# Properties predicted by machine learning for real and hypothetical materials (not first-principles results)

## ZnPt2Y4 (space group R-3m)
ML-r²SCAN results
bulk modulus K: 82 GPa

## AlFeTeO6 (space group P-31c), yttrium-on-iron substitution
ML-HSE06 results
remark: further charges may be stable
(-/0) acceptor level above the valence band: 3.44 eV

## Ge13O14Se12 (space group I4/mmm)
ML-r2SCAN+rVV10 results
estimated band gap: 0.58 eV

## TaMoS3 (space group P21/m)
ML-r²SCAN results
bare plasma frequency ω_pl: 2.55 eV

## K4SeO5 (space group P-1)
ML-HSE06 results
estimated band gap: 3.61 eV

## ScIrCuGe2 (space group I-4m2)
ML-r²SCAN results
bare plasma frequency ω_pl: 4.32 eV

## β-Ga2O3(100)–ScAs interface
ML-r²SCAN results
interfacial energy: -2.38 J m-2

## Sr3P2O8(0001) (R-3m) contacted by NiAl(110) (Pm-3m)
ML-r2SCAN+rVV10 with HSE06 band edges results
remark: this method failed a lab check
n-type SBH: 4.51 eV